Predictions of a model fitted to DFT (not calculations):

Formula; Symmetry; Theory; Predicted band gap [eV]
rhombohedral Pd3Se4; R-3m; ML-HSE06 hybrid DFT; 0.00
PtPdSb; P4/nmm; ML-HSE06 hybrid DFT; 0.00